# Surrogate-model predictions for possibly hypothetical materials (not calculations)

With ML-DFT (r2SCAN), we obtain for amorphous W51Al29Si11P9 (remark: a learned potential made the glass) a ΔEf of 0.04 eV per atom.
With ML-r2SCAN+rVV10, we obtain for amorphous Si–Sb–Te (15 at.% Si, 13 at.% Sb and 72 at.% Te) (remark: a learned potential made the glass) a ΔEf of 0.04 eV per atom.
Calculations on amorphous Hf–Ge–Se (6 at.% Hf, 34 at.% Ge and 60 at.% Se) with ML-r2SCAN+rVV10 (remark: a learned potential made the glass) yield a ΔEf of -0.30 eV per atom.
Calculations on amorphous Co–Fe–Sc–B (63 at.% Co, 20 at.% Fe, 3 at.% Sc and 14 at.% B) with ML-DFT (r2SCAN) (remark: a learned potential made the glass) yield a ΔEf of 0.01 eV per atom.